Output of a DFT surrogate for real and hypothetical materials (not first-principles results):

Compound	Space group	System	Theory	Remark	Result
V(110) on In2O3(01−12) (corundum structure)	-	-	ML-r2SCAN+rVV10 with HSE06 band edges	-	barrier height ΦBn -0.67 eV
C14H18O12Se2Zn	P-1	(021) surface, from the bulk band edges	ML-hybrid DFT (HSE06)	-	VBM depth below vacuum 6.71 eV
Li₅CuF₈	R-3m	-	ML-hybrid DFT (HSE06)	-	estimated energy band gap 3.93 eV
Nb₂BiIrO₈	R3m	-	ML-DFT (r2SCAN)	-	estimated energy band gap 1.22 eV
non-crystalline Ge₁₈Si₁₈Se₆₄	-	-	ML-r2SCAN+D3	a learned potential made the glass	estimated bandgap energy with band tails omitted 1.93 eV
(10-3)-oriented Ta₁₄Si₂Ir₁₁ surface	P2₁/m	-	ML-DFT (r2SCAN)	-	electron work function 4.63 eV
HfGe8B2S4N2	Amm2	(113) surface	ML-DFT (r2SCAN)	-	oxygen adsorption energy calculated with the r²SCAN functional -0.59 eV
Y₃RuSb₆	P1	-	ML-hybrid DFT (HSE06)	-	estimated energy band gap 0.00 eV
LiAlAs₂	Pca2₁	temp. 300 K	ML-DFT (r2SCAN)	-	isotopically pure lattice thermal conductivity 3.6 W m-1 K-1
Mg₄P₂Se₅S₂	P-1	-	ML-r2SCAN and r2SCAN+rVV10	-	ε(0) 9.8
GaAs/Zn₀.₁₂₅Hg₀.₅Mg₀.₃₇₅S₀.₉₃₇₅Se₀.₀₆₂₅, pseudomorphic on GaAs(001)	-	-	ML-HSE06 + SOC	this method failed a lab check	VBO (first layer − the second layer) 1.17 eV
HfSiO₄ (100) covered by V (110)	-	-	ML-r2SCAN+rVV10 with HSE06 band edges	-	barrier height ΦBn 2.39 eV